| formula | symmetry | system | theory | formation energy [eV] |
|---|---|---|---|---|
| SnNb(PO₄)₃ | R3c | neutral V_O, under oxygen-rich conditions | ML-HSE06 hybrid DFT | 4.17 |
| Fe₅Si | P3̄m1 | neutral V_Si, under silicon-rich conditions | ML-r2SCAN meta-GGA | 2.65 |
| MgAg₈Sn₂ | C2/m | neutral V_Mg, under magnesium-rich conditions | ML-r2SCAN meta-GGA | 1.13 |
| Sr3MoN4 | Pbca | neutral N vacancy, N-rich | ML-r2SCAN meta-GGA | 3.13 |
| Ba₂Ir₂B | Immm | neutral V_Ir, under iridium-rich conditions | ML-r2SCAN meta-GGA | 1.49 |
| Ba3IrRuO7 | P63mc | neutral Ru vacancy, Ru-rich | ML-r2SCAN meta-GGA | 2.04 |
| Mn4Ta2O9 | P-3c1 | neutral O vacancy, O-rich | ML-r2SCAN meta-GGA | 5.67 |
| Ba₃Hf₃Al₃O₁₃ | Pmmm | neutral V_Ba, under barium-rich conditions | ML-r2SCAN meta-GGA | 1.94 |
| CaYCo₂Si₄ | Amm2 | neutral V_Co, under cobalt-rich conditions | ML-r2SCAN meta-GGA | 1.46 |
| Hf2Zr2C3 | R-3m | neutral C vacancy, C-rich | ML-r2SCAN meta-GGA | 2.50 |
| Pd4Cu3Sn2 | I4/mmm | neutral Sn vacancy, Sn-rich | ML-r2SCAN meta-GGA | 1.55 |
| Ni9Mg3O2 | P-3m1 | neutral O vacancy, O-rich | ML-r2SCAN meta-GGA | 3.65 |
| YZrPaO₆ | P2₁/c | neutral V_O, under oxygen-rich conditions | ML-r2SCAN+U | 6.14 |
| Y2FeIr4Al3 | P-4m2 | neutral Y vacancy, Y-rich | ML-r2SCAN meta-GGA | 4.50 |
| Li₅Ti₃S₈ | R3̄m | neutral V_Ti, under titanium-rich conditions | ML-r2SCAN meta-GGA | 5.16 |
| Cu₂GeTeS₂ | Imm2 | neutral V_Cu, under copper-rich conditions | ML-r2SCAN+rVV10 | 0.33 |